Approximate values: calculated results with some random noise added.

We consider an Y dopant on a Hf site adjacent to a H interstitial defect in ferroelectric orthorhombic HfO2, for which the approximate HSE06 complex binding energy (neutral pair from neutral constituents, positive if bound) is about 5.05 eV.
The short answer is that the approximate HSE06 complex binding energy (neutral pair from neutral constituents, positive if bound) for Sn at a substitutional site adjacent to a Si vacancy in diamond cubic Si (Fd-3m) is about 1.11 eV.
The entry for As on B's site next to C on As's site in cubic BAs (F-43m) (remark: As_B–C_As(0) can rearrange into a lower defect; As_B–C_As can rearrange into a lower defect) records the approximate HSE06 complex binding energy (neutral pair from neutral constituents, positive if bound) as 3.07 eV.
Applied to a C-on-Si antisite defect adjacent to a Mg dopant on a Si site in 4H-SiC, approximate HSE06 gives the complex binding energy (neutral pair from neutral constituents, positive if bound) as 0.7 eV.
